Calculated results with some random noise added

Q: What does approximate HSE06 give for the F_O-Y_Ti complex in anatase TiO2?
A: The +1/0 charge-state transition energy above the VBM is 0.53 eV.

Q: What does approximate HSE06 give for P in place of one Si atom next to the Si vacancy in 4H-SiC (space group P63mc) (remark: P_Si–v_Si can rearrange into a lower defect)?
A: The thermodynamic -1/-2 level above the valence band is 2.3 eV.